Rough figures, taken from calculations and perturbed at random.

With exchange and correlation described by approximate r2SCAN (VASP, relaxed), the electron SBH shift for P_Si at the a-Ti0.50(Si,Ge)0.50/Si0.5Ge0.5 contact (sample 15, plane 2, site 1, neighbours: 2 Ge, 2 Si) is about -0.49 eV.
Modelling Sb_Ge at the a-Ti0.50Ge0.50/Ge contact (plane 3, site 1, 4 Ge neighbours, sample 2) with approximate r2SCAN (VASP, unrelaxed), one finds that the electron SBH shift is about -0.62 eV.
The electron SBH shift for As for Si in plane 2 (site 1, with 1 Ti and 4 Si as neighbours) at a contact of amorphous Ti0.50Si0.50 on Si, sample 11, according to approximate r2SCAN (VASP, unrelaxed), is about -0.15 eV.
What does approximate r2SCAN (VASP, relaxed) give for the electron SBH shift of an amorphous Ti0.50(Si,Ge)0.50 contact to Si0.5Ge0.5 with Se substituting for Si in the film (site 5 of sample 21, neighbours: 7 Ti, 1 Ge)? 0.2 eV.
The approximate r2SCAN (VASP, relaxed, spin orbit: False) functional places the electron SBH shift for In-doped a-Ti0.50Si0.50/Si contact sample 3 (dopant on Si site 4, layer 2, coordination: 2 Ti + 4 Si) at 0.1 eV.
Note on B_Si at the a-Ti0.50Si0.50/Si contact (plane 2, site 1, 4 Si neighbours, sample 14): electron SBH shift with approximate r2SCAN (VASP, unrelaxed, k points: 2) is about 0.10 eV.
Note on S for Si in plane 1 (site 1, with 2 Ge and 2 Si as neighbours) at a contact of amorphous Ti0.50(Si,Ge)0.50 on Si0.5Ge0.5, sample 11: electron SBH shift with approximate r2SCAN (VASP, relaxed) is about -0.08 eV.
The electron SBH shift obtained with approximate HSE06+SOC for an amorphous Ti0.50(Si,Ge)0.50 contact on Si0.5Ge0.5 (sample 15) with the Ge atom at site 4 of layer 1 (coordinated to 1 Ti, 1 Ge and 2 Si) replaced by S is -0.63 eV.
The entry for Ga for Si in the film (site 1, with 2 Ti and 4 Si as neighbours) at a contact of amorphous Ti0.50Si0.50 on Si, sample 6 records the approximate r2SCAN (Ansatz, on VASP's structure) electron SBH shift as 0.0 eV.
Within the approximate r2SCAN (VASP, relaxed) approximation, the electron SBH shift for S-doped a-Ti0.33Si0.67/Si contact sample 1 (dopant on Si site 1, layer 1, coordination: 2 Ti + 3 Si) takes the value -0.2 eV.
For reference, the approximate r2SCAN (VASP, relaxed, cutoff ev: 500, datasets: semicore) electron SBH shift for Ga substituting for Si on the film side of the interface between Si and amorphous Ti0.50Si0.50 (sample 3, site 1, coordinated by 4 Ti and 3 Si) is about 0.08 eV.
The value we adopt for the approximate r2SCAN (VASP, relaxed) electron SBH shift of S substituting for Si in plane 1 of the amorphous Ti0.50(Si,Ge)0.50 contact interface with Si0.5Ge0.5 (site 6, 3 Ti and 3 Si neighbors, wide sample 2) is about -0.04 eV.
According to approximate r2SCAN (VASP, relaxed), the electron SBH shift for Al for Si in plane 4 (site 1, with 4 Si as neighbours) at a contact of amorphous Ti0.50Si0.50 on Si, sample 11 equals about 0.3 eV.
For the electron SBH shift of an amorphous Ti0.33(Si,Ge)0.67 contact on Si0.5Ge0.5 (sample 3) with the Ge atom at site 3 of layer 1 (coordinated to 2 Ti, 1 Ge and 2 Si) replaced by Al, approximate r2SCAN (VASP, relaxed) yields 0.15 eV.
Result for B substituting for Ge in plane 3 (site 3, 2 Ge and 2 Si neighbors) at the a-Ti0.50(Si,Ge)0.50/Si0.5Ge0.5 interface, sample 1, approximate HSE06+SOC level, electron SBH shift: 0.6 eV.
The approximate HSE06+SOC functional places the electron SBH shift for S_Si at the a-Ti0.33Si0.67/Si contact (plane 2, site 4, 4 Si neighbours, sample 4) at about -0.66 eV.
In the case of In for Si in plane 2 (site 2, with 1 Hf and 4 Si as neighbours) at a contact of amorphous Hf0.50Si0.50 on Si, sample 3, the electron SBH shift from approximate r2SCAN (VASP, relaxed) is about 0.42 eV.
